{"formula": "monolayer HfSe2 on Pd(111)", "xc": "ML-r²SCAN+rVV10 with HSE06 band edges", "remark": "this method failed a lab check", "electron barrier [eV]": 0.40}
{"formula": "Cu(100) contact to 1L-phosphorene", "xc": "ML-r²SCAN+rVV10 with HSE06 band edges", "remark": "this method failed a lab check", "electron barrier [eV]": 0.42}
{"formula": "monolayer HfSe2 on NiAl(110)", "xc": "ML-r²SCAN+rVV10 with HSE06 band edges", "remark": "this method failed a lab check", "electron barrier [eV]": 0.24}
{"formula": "VTe2 contact to 1L-PdS2", "xc": "ML-r²SCAN+rVV10 with HSE06 band edges", "remark": "this method failed a lab check", "electron barrier [eV]": 0.89}
{"formula": "ZrSiSe contact to 1L-WSi2N4", "xc": "ML-r²SCAN+rVV10 with HSE06 band edges", "remark": "this method failed a lab check", "electron barrier [eV]": 1.98}
{"formula": "VTe2 contact to 1L-WS2", "xc": "ML-r²SCAN+rVV10 with HSE06 band edges", "remark": "this method failed a lab check", "electron barrier [eV]": 1.06}
{"formula": "Mo(111) contact to 1L-antimonene", "xc": "ML-r²SCAN+rVV10 with HSE06 band edges", "remark": "this method failed a lab check", "electron barrier [eV]": 1.03}
{"formula": "monolayer MoSi2N4 on NiTe2", "xc": "ML-r²SCAN+rVV10 with HSE06 band edges", "remark": "this method failed a lab check", "electron barrier [eV]": 0.95}